Estimated by a model fitted to DFT

Calculations on I-42d CuGaSe2(110) on R-3m TlErS2(0001) with surrogate r2SCAN+rVV10 yield a work of interfacial separation of 0.19 J m⁻². With surrogate r2SCAN+rVV10, we obtain for a tetragonal tin dioxide (110)/hexagonal cadmium selenide (10-10) stack a work of interfacial separation of 1.02 J m⁻². Calculations on a cubic PtSn2(110)/orthorhombic neodymium scandate (100) stack with surrogate r2SCAN+rVV10 (remark: this method failed a lab check: work of separation) yield a work of interfacial separation of 0.84 J m⁻². Calculations on a cubic vanadium(110)/cubic aluminum(110) stack with surrogate r2SCAN+rVV10 yield a work of interfacial separation of 3.54 J m⁻². Calculations on a monoclinic tantalum trisulfide (10-2)/cubic beryllium telluride (110) stack with surrogate r2SCAN+rVV10 (remark: this method failed a lab check: work of separation) yield a work of interfacial separation of 0.18 J m⁻². Calculations on the zirconium(0001)–Co-terminated cobalt monosilicide (111) (FeSi structure) interface with surrogate r2SCAN+rVV10 (remark: this method has passed no lab check, and failed one on pairs that react) yield a work of separation (WoS) of 4.25 J m⁻². With surrogate r2SCAN+rVV10, we obtain for a cubic palladium(100)/cubic iron(111) stack a work of interfacial separation of 3.94 J m⁻². Calculations on a hexagonal ruthenium(10-10)/rhombohedral thorium(IV) nitride (0001) stack with surrogate r2SCAN+rVV10 (remark: this method failed a lab check: work of separation) yield a work of interfacial separation of 2.64 J m⁻². Calculations on P-3m1 SiTe2(0001) on P-6m2 WC(11-20) with surrogate r2SCAN+rVV10 yield a work of interfacial separation of 1.79 J m⁻². With surrogate r2SCAN+rVV10, we obtain for a tetragonal NbIr(100)/monoclinic tantalum trisulfide (10-2) stack a work of interfacial separation of 2.84 J m⁻². With surrogate r2SCAN+rVV10, we obtain for Pm-3m YZn(100) on P4mm PbTiO3(100) (remark: this method failed a lab check: work of separation) a work of interfacial separation of 2.69 J m⁻². With surrogate r2SCAN+rVV10, we obtain for Fm-3m Co(111) on Fm-3m GeTe(110) (remark: this method failed a lab check: work of separation) a work of interfacial separation of 1.9 J m⁻².